Pt7Pd5 (space group C2/m), Pt migration by the vacancy mechanism, path: the easiest
functional: ML-r2SCAN on a learned potential's paths
migration barrier: 1.3 eV

Zr₄Rh₂Pd intermetallic (space group R3̄m, No. 166)
functional: ML-DFT-r2SCAN
formation energy: -0.7 eV/atom

Ag(001) on BN(0001) (layered boron nitride structure)
functional: ML-r2SCAN+rVV10 with HSE06 band edges
electron barrier: 2.7 eV

cobalt disilicide (111)–cadmium(0001) interface
functional: ML-r2SCAN+rVV10
remark: this method failed a lab check
work of separation: 1.6 J/m²

Pd2LiS4 (space group Pm)
functional: ML-DFT-r2SCAN
formation energy: -0.5 eV/atom

NaW₃B (sodium tungsten boride) (space group P6/mmm, No. 191), (101̄2) facet
functional: ML-DFT-r2SCAN
work function: 3.7 eV

single-layer molybdenum ditelluride supported on nickel disilicide (110)
functional: ML-r2SCAN+rVV10 with HSE06 band edges
remark: this method failed a lab check
electron barrier: 0.8 eV

amorphous Hf–Al–La–O (19.8 at.% Hf, 8.6 at.% Al, 7.6 at.% La and 64 at.% O)
functional: ML-r2SCAN+rVV10
remark: a learned potential made the glass
density: 7.5 g/cm³